Learned estimates of DFT results for real and hypothetical materials (not first-principles results)

When Ca0.5Pb0.5Zr0.5Hf0.5O3/KTaO3 on K0.5Ag0.5TaO3(001) is calculated with an ML model of a dielectric-dependent hybrid with spin–orbit coupling (remark: this method failed a lab check), the electron barrier from the first layer into the second is -1.82 eV.

When AgPS2 (R-3) (temperature: 300) is calculated with ML-r2SCAN+rVV10, the mean lattice thermal conductivity with one isotope of each element at 300 K by the Boltzmann equation in r2SCAN is 0.76 W/(m K).

We ran ML-r2SCAN+rVV10 on the Zn(0001)–NbB(010) (CrB structure) interface (remark: this method failed a lab check) and found that its work of separation is 3.31 J/m².

When a neutral O vacancy in CdRu2O6 (P321) (O-rich) is calculated with ML-r2SCAN, the formation energy is 2.87 eV.

We ran ML-HSE06 with spin–orbit coupling on the InAsP (P fraction 0.25)/HgCdS (Hg fraction 0.0625) interface on a (001) InP substrate (remark: this method failed a lab check) and found that its hole barrier from the first layer into the second is 1.28 eV.

When CrSb(0001) (P63/mmc) on top of CuAlO2(01-12) (R-3m) is calculated with ML-r2SCAN+rVV10 with HSE06 band edges (remark: this method failed a lab check), the electron barrier is 1.17 eV.

When the (131) NiW2GeSi5 surface (C2) is calculated with ML-r2SCAN, the surface energy is 1.83 J/m².

When a neutral sulfur monovacancy in Tl2PbThS4 (P2/m) (in the sulfur-rich limit) is calculated with ML-r2SCAN, the formation energy is 3.28 eV.